None of the values below was calculated or measured; each is a machine-learned estimate of what the named method would yield. Some random noise has been added.

The binding energy (positive if they attract) (between neutral defects) obtained with estimated HSE for a defect pair of a Hf dopant on a Ge site and a Ba dopant on a Si site in zinc-blende GeSi (an ordered alloy) is 2.5 eV.
With the estimated HSE functional, the binding energy (positive if they attract) (between neutral defects) for a defect pair of a B-for-Hf substitution and interstitial Ta in monoclinic HfO2 (P2_1/c) works out to 7.5 eV.
The predicted dopant segregation energy (positive if the dopant prefers the semiconductor interior to every interface site) for the In_Si substitutional defect at the interface of Si (100) with an overlayer of GdSi2 (ThSi2 type) (remark: an idealized interface), using estimated r²SCAN, is about -1.7 eV.
For a system consisting of Ga_{Sc}-Vac_{O} in cubic Sc2O3, the estimated HSE E_b for neutral defects (positive = bound) is about 0.4 eV.
For a system consisting of Zn on Al's site next to interstitial B in rhombohedral LaAlO3 (R-3c), the estimated HSE binding energy of the complex (> 0 is attractive) for neutral pair from neutral constituents is 5.78 eV.
When HfO2 (210) (polar orthorhombic hafnia type) coated with Ag (001), with hydrogen at an areal density of 2.6 nm^-2 at the boundary (remark: not checked against measurements) is treated with estimated r²SCAN, the relaxed work of separation (impurity left on the energetically preferred surface) is 0.59 J/m^2.
Estimated r²SCAN segregation energy (negative when the best interface site is more stable than a site inside the semiconductor) for a substitutional germanium atom at the Si (100) face beneath a layer of LaSn3 (remark: an idealized interface): -0.4 eV.
According to estimated HSE, the binding energy (positive if they attract) (between neutral defects) for the complex formed by a Pt substitutional on Ge and Zr in an interstitial position in zinc blende Si0.5Ge0.5 (F-43m, ordered alloy structure) equals 2.4 eV.
The interface segregation energy (referenced to the dopant inside the semiconductor, negative if the best interface site attracts it) obtained with estimated r²SCAN for an interstitial lithium atom at the interface that Ge (100) forms with a-TiZrO4 (remark: an idealized interface; a learned potential made the glass) is about -2.26 eV.
Estimated best-site segregation energy for a single tantalum interstitial at the buried interface of Zr5Si3 (Mn5Si3 type)-covered Si (111) (remark: an idealized interface) (estimated r²SCAN): -2.9 eV.
The predicted incremental interstitial binding energy for a complex of one vacancy and one Zn on adjoining lattice sites in diamond cubic Si (Fd-3m) with interstitial boron attached (remark: all defects neutral), using estimated HSE, is 5.65 eV.
Within the estimated HSE approximation, the complex binding energy for neutral pair from neutral constituents (positive means attraction) for a defect pair of a Cl interstitial defect and a Cl interstitial defect in wurtzite GaN (P6$_3$mc) takes the value 0.62 eV.
Method: estimated HSE; property: binding energy (positive if they attract) (between neutral defects); structure: Pt_i-Zn_i in sinoite (disilicon dinitride oxide); value: 2.12 eV.
When an interface between IrGe and Ge (110) containing the C_i defect (remark: an idealized interface) is treated with estimated r²SCAN, the segregation energy (final minus initial energy as the dopant leaves the semiconductor interior for the best interface site) is about -2.9 eV.
For the work of separation of Rh (001) in contact with bixbyite-structured Sc2O3 (110) across an interface containing 8.8 boron atoms per square nanometre (remark: not checked against measurements), estimated r²SCAN yields 1.6 J/m^2.
Going by estimated HSE, the pair binding energy for 1L-MoS2 containing a single indium atom replacing Mo and the V_Mo defect as nearest neighbours (remark: all defects neutral) should be 1.08 eV.
Using estimated HSE, we find that the Eb for neutral pair from neutral constituents (positive means attraction) for copper on the cerium site complexed with arsenic on the cerium site in fluorite CeO2 is about 2.2 eV.
Note on Pt (001) in contact with scheelite-structured SrMoO4 (112) across an interface containing 10.2 chromium atoms per square nanometre (remark: this method failed a lab check: a work of adhesion's change between two substrates): relaxed adhesion energy (work per area to split the interface, minimized over which surface keeps the impurity) with estimated r2SCAN+rVV10 is about 1.8 J/m^2.
